MnGe3 in Pm-3m, #221 was studied in ML-r2SCAN meta-GGA, where its bulk modulus equals 75 GPa.
Fe7PdN2 in Fm-3m, #225 was studied in ML-r2SCAN meta-GGA, where its bulk modulus equals 199 GPa.
Pd2Pt7GaSb2 in Cmmm, #65 was studied in ML-r2SCAN meta-GGA, where its bulk modulus equals 190 GPa.
La2Ir3Sn in R-3m, #166 was studied in ML-r2SCAN meta-GGA, where its bulk modulus equals 149 GPa.